Machine-learning estimates, not calculations

Formula; Method; Ideal work of separation (W_sep) [J/m²]
Ru(0001)/HfSiS(001) interface; estimated r2SCAN+rVV10; 2.01
LaRh(001)/VB2(10-11) interface; estimated r2SCAN+rVV10; 2.48
AlN(10-10)/BaSb2O6(10-11) interface; estimated r2SCAN+rVV10; 2.3
Ti5Al2C3(0001)/Re(0001) interface; estimated r2SCAN+rVV10; 5.16